Estimates, from a fitted model

For each compound: ML-estimated room-temperature thermal conductivity [W/m·K]; ML-estimated isotropic shear modulus [gigapascals]
Cs$_{0.8}$K$_{0.2}$O$_{1.87}$ is 0.78 6.4
Al$_{3}$SmCa$_{4}$O$_{10}$ (Cm) is 1.88 62
F$_{20}$Li$_{3}$SnTa$_{3}$ is 1.04 14.2
Ga$_{4}$Sr$_{6}$B$_{14}$O$_{33}$ is 2.85 40.2
NbC$_{0.846}$Ge$_{0.094}$ is 22.2 162
EuClPbBiS$_{3}$ is 0.63 21.1
SiAg3P7 is 1.60 36.9
In$_{2}$Al$_{3}$K$_{3}$Sb$_{4}$P$_{2}$ is 1.50 16.4